Rough figures, taken from calculations and perturbed at random

{"compound": "alpha-alumina", "space_group": "No. 167", "system": "Cl_O-C_Al pair", "method": "approximate DFT-HSE06", "remark": "C_Al–Cl_O(-3) has rearranged away from the named sites; C_Al–Cl_O can rearrange into a lower defect; the host may rearrange around C_Al(-3)", "association energy for (C_Al-Cl_O)′′′ formed from C_Al′′′ + Cl_O• + e⁻ (energy released on pairing) [eV]": 5.26}
{"compound": "4H-SiC", "space_group": "P63mc", "system": "S on C's site next to vanadium (V, which isn't a vacancy) on Si's site", "method": "approximate DFT-HSE06", "charge-state transition level (+2/+3) referenced to the VBM [eV]": 0.81}
{"compound": "wurtzite aluminum nitride", "system": "v_N-C_N pair", "method": "approximate DFT-HSE06", "charge-state transition level (-2/-1) referenced to the VBM [eV]": 5.25}
{"compound": "monoclinic zirconia", "space_group": "No. 14", "system": "Fᵢ-Fᵢ pair", "method": "approximate DFT-HSE06", "remark": "the host may rearrange around F_i–F_i(0); the host may rearrange around F_i(0); F_i can rearrange into a lower defect", "association energy for neutral pair from neutral constituents (energy released on pairing) [eV]": 1.27}
{"compound": "ordered Hf₀.₅Zr₀.₅O₂", "space_group": "No. 7", "system": "Si_Hf-N_O pair, long-range-ordered alloy", "method": "approximate DFT-HSE06", "association energy for neutral pair from neutral constituents (energy released on pairing) [eV]": 0.53}
{"compound": "baddeleyite-type hafnium oxide", "system": "W_Hf-Mg_Hf pair", "method": "approximate DFT-HSE06", "association energy for (Mg_Hf-W_Hf)′′′ formed from Mg_Hf′′ + W_Hf′ (energy released on pairing) [eV]": -0.26}
{"compound": "wurtzite gallium nitride", "space_group": "No. 186", "system": "Si_Ga-Mn_Ga pair", "method": "approximate DFT-HSE06", "charge-state transition level (0/+1) referenced to the VBM [eV]": 1.46}
{"compound": "beta-silicon nitride", "system": "O_N-Hf_Si pair", "method": "approximate DFT-HSE06", "remark": "the host may rearrange around O_N(0)", "association energy for neutral pair from neutral constituents (energy released on pairing) [eV]": 0.99}